Machine-learning estimates, not calculations

estimated r²SCAN+rVV10 predicts that ScAuSn(110) (F-43m)/MgAl$_{2}$O$_{4}$(110) (Fd-3m) has a work of separation of 1.3 J m-2.

estimated r²SCAN+rVV10 gives Fm-3m Co2FeAl(110) on I4/mmm In(001) a work of separation of 2.1 J m-2.

estimated r²SCAN+rVV10 predicts that Fe(100) (Im-3m)/PtGeSe(010) (Pca2$_{1}$) (remark: this method failed a lab check: work of separation) has a work of separation of 1.9 J m-2.

estimated r²SCAN+rVV10 gives Os(0001) (P6$_{3}$/mmc)/Ag$_{2}$F(01-11) (P-3m1) a work of separation of 2.4 J m-2.

estimated r²SCAN+rVV10 gives RhSi(110) (P2$_{1}$3)/NaLuS$_{2}$(10-14) (R-3m) (remark: this method failed a lab check: work of separation) a work of separation of 0.8 J m-2.

estimated r²SCAN+rVV10 predicts that P21/c Pt5Se4(001) on P63/mmc PtSb(10-10) has a work of separation of 0.9 J m-2.

estimated r²SCAN+rVV10 gives BaZnF$_{4}$(010) (Cmc2$_{1}$)/RbH(110) (Fm-3m) a work of separation of 0.8 J m-2.

estimated r²SCAN+rVV10 predicts that BiTi$_{8}$O$_{7}$(010) (Cmmm)/NiB(110) (Cmcm) has a work of separation of 2.6 J m-2.

estimated r²SCAN+rVV10 predicts that MoGe$_{2}$(001) (Pnma)/Co(10-10) (P6$_{3}$/mmc) has a work of separation of 3.5 J m-2.

estimated r²SCAN+rVV10 predicts that P63/mmc BaNiO3(11-20) on R-3m TlBiTe2(10-14) has a work of separation of 0.8 J m-2.

estimated r²SCAN+rVV10 predicts that I4/mmm SrGa4(101) on R-3c Zr3O(10-11) has a work of separation of 2.9 J m-2.

estimated r²SCAN+rVV10 predicts that YGe$_{3}$(001) (Cmcm)/BaNb$_{7}$O$_{9}$(001) (P4/mmm) has a work of separation of 1.1 J m-2.

estimated r²SCAN+rVV10 predicts that Cmcm HfGe2(001) on P4/nmm SnO(001) (remark: this method failed a lab check: work of separation) has a work of separation of 0.8 J m-2.

estimated r²SCAN+rVV10 gives an Ir(111)/Y-ended YB$_{2}$(0001) (aluminium diboride type) stack (remark: this method has passed no lab check, and failed one on pairs that react) a work of separation of 4.4 J m-2.

estimated r²SCAN+rVV10 gives Pmn21 TaIrTe4(001) on R32 Ni3Se2(01-12) a work of separation of 0.3 J m-2.

estimated r²SCAN+rVV10 predicts that Im-3m Mo(110) on P4/nmm AgLaOS(001) (remark: this method failed a lab check: work of separation) has a work of separation of 1.7 J m-2.